The numbers that follow are not calculations or measurements: all are machine-learned estimates of what the specified method would give. Some random noise has been added.

Surrogate r2SCAN puts the impurity-modified work of separation for a layer of Cr(110) on a substrate of Ta2C(01-11) (anti-CdI2 structure) with 9.2 atoms of S per square nanometre sandwiched between them (remark: not checked against measurements) at about 1.72 J/m².
The predicted relaxed separation work (lower of the values for leaving the impurity on the film or on the substrate) for the Ti(0001)/rutile-type ZnF2(100) interface after the addition of S at 1/2 monolayer coverage (remark: not checked against measurements), using surrogate r2SCAN, is 1.57 J/m².
Note on a layer of Ti(0001) on a substrate of VSi-ended A15-type V3Si(001) with S at 7.3 atoms per nm² sandwiched between them (remark: not checked against measurements): interfacial work of separation (both surfaces relaxed, impurity retained by the one that binds it more strongly) with surrogate r2SCAN is about 1.9 J/m2.
For the Mg(0001)/ZrC(001) (rock salt structure) interface with H at a coverage of 2/3 ML (remark: not checked against measurements), surrogate r2SCAN gives the relaxed interfacial work of separation as about 1.4 J/m2.
